| Formula | Symmetry | System | Method | Remark | Result |
|---|---|---|---|---|---|
| melt-quenched amorphous Y21.2Si19.6O35.5N23.7 | - | - | ML-HSE06 | a learned potential made the glass | estimated gap with tail states 4.2 eV |
| tetragonal ZrNb3Ru4 | P4/mmm | (101) slab | ML-r2SCAN | - | surface energy 2.3 J/m2 |
| tetragonal MgHg2Ge2S6 | P42mc | - | ML-r2SCAN | - | static dielectric constant 11 |
| trigonal RbMo(SO4)2 | P-3 | - | ML-r2SCAN+U | - | electron effective mass 10 m_e |